Compound  Space group  Theory  Remark  Result
interface between VSb<sub>2</sub> and InGaAs<sub>2</sub>(001)  -  ML-r²SCAN with HSE06 band edges  this method failed a lab check  n-SBH 0.02 eV
FeZrMg<sub>2</sub>  No. 123  ML-r²SCAN  -  shear modulus μ 34.6 GPa